# Output of a DFT surrogate (not simulated directly)

Task: estimate the ML-r2SCAN result for MoSc₃N₃ in R-3.
Answer: volume 12.4 Å³/atom

Task: estimate the ML-r2SCAN+rVV10 result for MgCuAgSiS₄ in I-4.
Answer: predicted volume deformation potential of the band gap a_V -4.69 eV

Q: What does ML-r2SCAN give for Mg5Pd6Sb in Cmmm?
A: The width of the hyperbolic region is 0.000 eV.

Task: estimate the ML-r2SCAN+rVV10 shifted to the HSE06 gap result for Rb₃K₃GeH₁₀ in P-1.
Answer: ideal solar conversion efficiency of a 0.5 micron thick PV cell without phonon-assisted absorption 0.8 %

Q: What does ML-r2SCAN give for Mg2CoPt in P4/mmm?
A: The imaginary part of the dielectric constant due to interband transitions at 5 eV is 4.94.

Task: estimate the ML-r2SCAN result for K5Sn24 in I-43m.
Answer: bulk modulus B 34 GPa

Task: estimate the ML-r2SCAN result for Pb₃Ga₂La₂ in C2/m.
Answer: worst-axis ρ_0λ 43.3 ×10⁻¹⁶ Ω m²

Task: estimate the ML-r2SCAN+U result for MoAu₂O₆ in C2/c.
Answer: E(VB) − E(VB−1) in the spin channel of the valence-band maximum 0.036 eV

Task: estimate the ML-r2SCAN+rVV10 result for Pnma TiSi(110)/Pm-3m YPd₃(100).
Answer: shortest distance across the interface 2.27 Å

Task: estimate the ML-r2SCAN shifted to the HSE06 gap result for MgSiN₂ (magnesium silicon nitride) in Pmc2₁.
Answer: predicted excess of the optical onset over the energy gap 0.574 eV

Q: What does ML-r2SCAN give for ScZnO in P2₁/c?
A: The K/G is 2.41.

Q: What does ML-r2SCAN give for MgPdLa in C2/m?
A: The electrical resistivity times electron MFP is 18.8 ×10⁻¹⁶ Ω m².